Crystal	Symmetry	Functional	Shear modulus [GPa]
monoclinic Sc5As2Te4	C2/m	ML-r2SCAN+rVV10	42
orthorhombic CaSr2PN	Cmcm	ML-r²SCAN	33
Sn3WO7	Pmm2	ML-r²SCAN	49
monoclinic TlAg3F6	P21/c	ML-r2SCAN+rVV10	9
trigonal UNiI	P-3m1	ML-r2SCAN+rVV10	17
hexagonal HfNbAlBi	P-6m2	ML-r²SCAN	49
orthorhombic Sm4Ni3Rh	Pmm2	ML-r²SCAN	21
Mg3Al6SnO14	P4/mmm	ML-r²SCAN	103